Learned estimates of DFT results for real and hypothetical materials (not first-principles results):

When a Sn(100)/ZrO2(−111) (baddeleyite type) stack is calculated with ML-r²SCAN+rVV10 with HSE06 band edges, the electron barrier is 1.33 eV. When a (10-14)-oriented Co10Mn4VGe5 surface (space group R-3m, #166) is calculated with an ML model of the study of adsorption in HSE06 (starting from r²SCAN's structures), the adsorption energy of H by HSE06 is -0.97 eV. When MnBiFrCl6 (space group P312, #149) is calculated with ML-r²SCAN+U+rVV10, the hole mass is 15.6 m_e. We ran an ML model of the study of adsorption in HSE06+D4 (starting from r²SCAN's structures) on a (221)-oriented NiFe2 surface (space group Cmcm, #63) and found that its adsorption energy of H by HSE06+D4 is -0.88 eV. When Y2CaTe2Se2 (space group P2/m, #10) is calculated with ML-r²SCAN+rVV10, the formation energy is -1.99 eV per atom. When Ba2SnSbN (space group R3m) is calculated with ML-DFT-r2SCAN, the formation energy is -0.85 eV per atom. We ran ML-DD-RSH-CAM with spin-orbit coupling on Al2Ca2SiO7 (space group P21, #4) and found that its predicted band gap is 8.48 eV. When a (110)-oriented beta-Co surface is calculated with ML-r²SCAN+rVV10, the work function is 4.58 eV. We ran ML-HSE06+SOC on the GaSb0.9375As0.0625/Ga0.75Al0.25Sb interface, strained to GaSb (001) (remark: this method failed a lab check) and found that its electron barrier from the first layer into the second is 0.29 eV. When a (11-20)-oriented In4ZnSb4Se surface (space group R3m, #160) is calculated with ML-RPBE, the adsorption energy of OH by RPBE is 0.37 eV. We ran ML-DFT-HSE06 on amorphous Si70Sr30 oxynitride with 17% N (remark: a learned potential made the glass) and found that its predicted gap with tail states is 4.50 eV. When a (11-20)-oriented PtNiOs2Zr2Yb2Sb4 surface (space group R3m, #160) is calculated with ML-DFT-r2SCAN, the surface energy is 1.46 J/m². We ran ML-DFT-r2SCAN on a (10-1)-oriented NdK3P2O8 surface (space group P21/m, #11) (from the bulk band edges) (remark: 4f levels left out) and found that its ionization energy is 5.12 eV. We ran ML-r²SCAN+rVV10 on MgH2(100) on top of PbS(110) (remark: this method failed a lab check) and found that its work of separation is 0.52 J/m². We ran ML-DFT-HSE06 on Fe2BaO3Se (space group Imm2, #44) and found that its electronic permittivity is 4.80. We ran ML-DFT-r2SCAN on SCoTe4 (space group P2/m, #10) and found that its formation energy is -0.07 eV per atom.